Machine-learning estimates, not calculations

## Cu₁₅Si₄(100)/CaO(100) stack
ML-estimated r2SCAN+rVV10 results
remark: this method failed a lab check: work of separation
interface separation energy: 1.27 J m⁻²

## Sb₂TeSe₂(0001)/RuAl₂(001) stack
ML-estimated r2SCAN+rVV10 results
interface separation energy: 0.95 J m⁻²

## Mg(101̄1)/BaGeO₃(001) stack
ML-estimated r2SCAN+rVV10 results
remark: this method failed a lab check: work of separation
interface separation energy: 0.81 J m⁻²

## cubic PbTiO₃(100)/LaP(100) stack
ML-estimated r2SCAN+rVV10 results
interface separation energy: 1.14 J m⁻²

## rock salt-structured HfC(001) covered by Au(001)
ML-estimated r2SCAN+rVV10 results
remark: this method has passed no lab check, and failed one on pairs that react
work of interfacial separation per unit area: 1.99 J m⁻²

## rhombohedral Al₂O₃(011̄2)/Sr₃P₂O₈(0001) stack
ML-estimated r2SCAN+rVV10 results
interface separation energy: 1.24 J m⁻²

## Sr₃P₄(110)/TlBr(110) stack
ML-estimated r2SCAN+rVV10 results
interface separation energy: 0.84 J m⁻²

## TaS₂(0001)/Sb(0001) stack
ML-estimated r2SCAN+rVV10 results
interface separation energy: 0.43 J m⁻²

## Pm-3m YPd3(100) on P-43m Cu3NbSe4(100)
ML-estimated r2SCAN+rVV10 results
remark: this method failed a lab check: work of separation
interface separation energy: 1.55 J m⁻²

## Co2Si-structured Ni₂Si(100) covered by W(110)
ML-estimated r2SCAN+rVV10 results
remark: this method has passed no lab check, and failed one on pairs that react
work of interfacial separation per unit area: 4.39 J m⁻²

## Pt(001) on Ta-ended Ta2B(001) (CuAl2 structure)
ML-estimated r2SCAN+rVV10 results
remark: this method has passed no lab check, and failed one on pairs that react
work of interfacial separation per unit area: 6.32 J m⁻²

## LaMg₃(110)/SrCuAs(0001) stack
ML-estimated r2SCAN+rVV10 results
remark: this method failed a lab check: work of separation
interface separation energy: 1.39 J m⁻²